Estimated by a model fitted to DFT

At the ML-estimated r2SCAN+rVV10 level, Nb5Te4 (100) [I4/m] deposited on ZrSiSe (001) [P4/nmm] shows a separation work of 0.3 J/m².
According to ML-estimated r2SCAN+rVV10, BaBr2 (101) [Pnma] deposited on MgV2O6 (10-1) [C2/m] has a separation work of 0.37 J/m².
At the ML-estimated r2SCAN+rVV10 level, CuI (110) [F-43m] deposited on FeSe2 (010) [Pnnm] shows a separation work of 0.38 J/m².
At the ML-estimated r2SCAN+rVV10 level, SrMg (110) [Pm-3m] deposited on Nb2Se (001) [C2/m] shows a separation work of 1.29 J/m².